Output of a DFT surrogate for known or invented materials:

With ML-r2SCAN+rVV10, we obtain for a (0001) slab of In₂Se (space group R3̄m, #166) an E_surf of 0.35 J/m^2.
Calculations on Rb vacancy in Rb2Li14Ce3O14 (space group Immm) (in the growth that favours it most) with ML-r2SCAN with HSE06 band edges (remark: further charges may be stable) yield a defect formation enthalpy with the Fermi energy at midgap of 0.19 eV.
Calculations on the (310) surface of Mn3ZnC (space group Pm-3m) with ML-r2SCAN meta-GGA yield a work function of 4.06 eV.
Calculations on SrAuPO₄ (space group R3̄c, #167) with ML-r2SCAN meta-GGA yield a hole mass of 1.67 mₑ.